Rough figures, taken from calculations and perturbed at random

Formula  Symmetry  Case  Functional  Result
α-Al2O3  -  complex of hafnium substituting for aluminum and hafnium substituting for aluminum  approximate HSE06  transition level above valence band (+1/0) 5.78 eV
monoclinic HfO2  P21/c  first-neighbour pair formed by one Li atom in an interstitial position and the Si-on-Hf substitution  approximate HSE06  binding energy (positive if they attract) (between neutral defects) 1.67 eV